| formula | symmetry | method | cohesive energy with SOC [eV per atom] |
|---|---|---|---|
| triclinic Ca9LaGa8Pd2Pt2 | P1, #1 | ML-r2SCAN meta-GGA | 3.6 |